A fitted model's guesses for materials that may not exist (not simulated directly):

Formula	Symmetry	Case	Theory	Dissolution energy from the elemental solute [eV]
Zr	P6/mmm	dilute Ir solute	ML-r2SCAN	-0.76
Cr (elemental chromium)	Im3̄m, #229	dilute solid solution of titanium	ML-r2SCAN	0.39